entry: cubic CaMgP (P213) | ML-estimated a-axis lattice constant | 0.4544 nm
tetragonal Y5Te3 (P4/ncc) is characterized by an ML-estimated lattice constant a of 7.79 Å.